ML estimates for materials that may not exist:

## Dy3Cu2Ga3 (No. 63)
ML-r2SCAN results
remark: 4f levels left out
estimated band gap: 0.00 eV

## BeThN2 (No. 33)
ML-r2SCANh results
estimated band gap: 2.95 eV